Machine-learning estimates, not calculations

estimated r2SCAN+rVV10 predicts that P63/mmc Hf2S(10-10) on P-3m1 Ni2In3(0001) has a work of separation of 2.1 J/m².
estimated r2SCAN+rVV10 predicts that TiSi2(111) [Fddd] on top of ZrSi2-type HfGe2(010) has a work of separation of 2.5 J/m².
estimated r2SCAN+rVV10 predicts that hexagonal Zr(0001) on top of cubic LaMg2(100) has a work of separation of 2.3 J/m².
estimated r2SCAN+rVV10 gives Fm-3m Ni(100) on P63/mmc Ru(0001) a work of separation of 5.2 J/m².